Estimates for ideal, clean interfaces

## hexagonal CdS (11-20) with a MgTe<sub>2</sub> (100) overlayer
ML-estimated r2SCAN+rVV10 results
interfacial work of separation: 0.92 J/m2

## Cu (111) with a Sn (110) overlayer
ML-estimated r2SCAN+rVV10 results
interfacial work of separation: 2.07 J/m2

## TaSi<sub>2</sub> (10-10) with a NbIr (100) overlayer
ML-estimated r2SCAN+rVV10 results
interfacial work of separation: 4.56 J/m2

## I4/mmm Sr2ZnN2(001) on Pbam Pb3O4(100)
ML-estimated r2SCAN+rVV10 results
interfacial work of separation: 0.99 J/m2

## rhombohedral LaAlO<sub>3</sub> (01-12) with a Rb<sub>2</sub>PtC<sub>2</sub> (10-10) overlayer
ML-estimated r2SCAN+rVV10 results
interfacial work of separation: 1.46 J/m2

## MnGa (001) with a Zr<sub>3</sub>Te (110) overlayer
ML-estimated r2SCAN+rVV10 results
interfacial work of separation: 3.67 J/m2

## Ti<sub>2</sub>AlN (10-10) with a Ta<sub>2</sub>C (01-11) overlayer
ML-estimated r2SCAN+rVV10 results
interfacial work of separation: 2.21 J/m2

## SnO (001) with a LaZn (110) overlayer
ML-estimated r2SCAN+rVV10 results
remark: this method failed a lab check: work of separation
interfacial work of separation: 0.78 J/m2